Machine-learning estimates for materials that may not exist

an amorphous Be2La2O5/ML MoS2 gate stack was studied in ML-r2SCAN with hybrid band edges (remark: a learned potential made the glass; this method failed a lab check), where its electron barrier equals 3.78 eV. Within ML-r2SCAN, BaZn2BeO4(001) surface (space group I-42m) (from the bulk band edges) is found to have an ionization energy of 3.54 eV. Within ML-r2SCAN+rVV10, a film of I-42d AgInSe2(110) on Pnma Ir2Si(001) (remark: this method failed a lab check) is found to have a work of separation of 1.75 J/m². Within ML-r2SCAN, HfN on ZnS(110) is found to have an interface energy of 0.77 J/m². BaMgSn2Se6 (space group P1) was studied in ML-r2SCAN, where its electronic permittivity by r2SCAN equals 6.19. Within ML-r2SCAN with HSE06 band edges, a nitrogen dopant on an oxygen site (NO) in Al2TiO5 (space group Cmcm) (under the most favorable growth conditions for the defect) (remark: further charges may be stable) is found to have a formation energy with Fermi level in mid gap of 2.17 eV. Ba4Cu16Si3Hg (space group P1) was studied in ML-r2SCAN, where its bulk modulus equals 71 GPa. amorphous Ga0.67Sn0.17B0.16O1.585 was studied in ML-r2SCAN+rVV10 (remark: a learned potential made the glass), where its formation energy equals -2.01 eV/atom. Within ML-r2SCAN+rVV10, LuOCl (space group R-3m) (remark: without LO-TO splitting) is found to have a top optical phonon of 517 cm-1. The (11-20) surface of MnAlAsTe (space group R3m) was studied in ML-r2SCAN, where its adsorption energy of H by r2SCAN equals 0.14 eV. Within ML-r2SCAN and HSE06, K2MgTe2 (space group Ibam) is found to have a static permittivity of 7.4. Within ML-r2SCAN, Sr2PtIn3 (space group P-1) is found to have a predicted band gap of 0.00 eV.